Q: What does ML-r²SCAN and HSE06 give for NaCr2ThO8 in Pna21?
A: The static dielectric constant is 11.0.

Task: estimate the ML-r²SCAN result for Ba8PdO2 in P42/nmc.
Answer: bulk modulus 13.2 GPa

Q: What does ML-r²SCAN+rVV10 with HSE06 band edges give for monoclinic TaON(11-1) covered by ε-Cu15Si4(100) (remark: this method failed a lab check)?
A: The electron barrier is 0.36 eV.

Q: What does ML-r²SCAN+U give for NiBiAtO6 in #163?
A: The estimated band gap is 0.54 eV.